Surrogate-model predictions

I-43d Y2C3(100)/Pm-3m AuZn(100) stack by surrogate r²SCAN+rVV10 => ideal work of separation 2.3 J/m^2
I4/mcm W2B(001)/P63/mmc Nb2GaC(0001) stack by surrogate r²SCAN+rVV10 => ideal work of separation 5.9 J/m^2
P63/mmc TiSe(10-10)/Pnma NiGe(001) stack by surrogate r²SCAN+rVV10 => ideal work of separation 1.1 J/m^2
Cmcm NiB(010) on P213 RuSi(100) by surrogate r²SCAN+rVV10 (remark: this method failed a lab check: work of separation) => ideal work of separation 3.2 J/m^2
I4/mmm NbGa3(001)/Pm-3m HoHg(111) stack by surrogate r²SCAN+rVV10 => ideal work of separation 2.4 J/m^2
Pm-3m MgAu(110) on Fm-3m SrF2(110) by surrogate r²SCAN+rVV10 (remark: this method failed a lab check: work of separation) => ideal work of separation 0.6 J/m^2
Pbcn W2C(111)/P42/mnm IrO2(100) stack by surrogate r²SCAN+rVV10 => ideal work of separation 4.4 J/m^2
Pnma ZrGe(010)/F-43m ScPtSb(110) stack by surrogate r²SCAN+rVV10 (remark: this method failed a lab check: work of separation) => ideal work of separation 2.1 J/m^2
Fe(110) on Mg-ended KMgF3(001) (cubic perovskite structure) by surrogate r²SCAN+rVV10 (remark: this method failed a lab check: a work of adhesion's change between two substrates) => ideal work of separation 0.6 J/m^2
Pm-3m HoTl(110)/I41md NbAs(103) stack by surrogate r²SCAN+rVV10 => ideal work of separation 2.1 J/m^2
P63/mmc Nd(0001)/Pnma Ir2Si(001) stack by surrogate r²SCAN+rVV10 => ideal work of separation 4 J/m^2
Pm-3m ZrRh3(100) on Fm-3m CoSi2(111) by surrogate r²SCAN+rVV10 => ideal work of separation 4.5 J/m^2
Fm-3m Cs2ZrCl6(110)/P21/m HfS3(001) stack by surrogate r²SCAN+rVV10 => ideal work of separation 0.2 J/m^2
P21/m MoTe2(001)/P63/mmc Hf(10-11) stack by surrogate r²SCAN+rVV10 => ideal work of separation 1.8 J/m^2
I4/mcm Co2B(101) on C2/m TaAs2(20-1) by surrogate r²SCAN+rVV10 => ideal work of separation 2.8 J/m^2
Fm-3m Au(110)/I-42d CuGaSe2(101) stack by surrogate r²SCAN+rVV10 (remark: this method failed a lab check: work of separation) => ideal work of separation 1.1 J/m^2
P-6m2 LiPd(0001)/P63/mmc BaAgSb(11-20) stack by surrogate r²SCAN+rVV10 (remark: this method failed a lab check: work of separation) => ideal work of separation 1.7 J/m^2
Pnnm Ti2Se(010)/Pm-3m TmTl(110) stack by surrogate r²SCAN+rVV10 => ideal work of separation 2.3 J/m^2
R-3m PtCoO2(0001)/Fm-3m Ag(100) stack by surrogate r²SCAN+rVV10 => ideal work of separation 3.7 J/m^2
Ni(111)/V2C(111) interface by surrogate r²SCAN+rVV10 (remark: this method has passed no lab check, and failed one on pairs that react) => ideal work of separation 3.9 J/m^2
Pm-3n Nb3Pt(110) on P-43m Cu3VS4(110) by surrogate r²SCAN+rVV10 (remark: this method failed a lab check: work of separation) => ideal work of separation 2.9 J/m^2
Pnma Ni3B(010) on P21/m TiS3(001) by surrogate r²SCAN+rVV10 (remark: this method failed a lab check: work of separation) => ideal work of separation 2.4 J/m^2
Fm-3m NdTe(100)/Pm-3m HfIr3(100) stack by surrogate r²SCAN+rVV10 => ideal work of separation 3.1 J/m^2
Ta(110) on C-ended W2C(110) (ζ-Fe2N structure) by surrogate r²SCAN+rVV10 (remark: this method has passed no lab check, and failed one on pairs that react) => ideal work of separation 4.7 J/m^2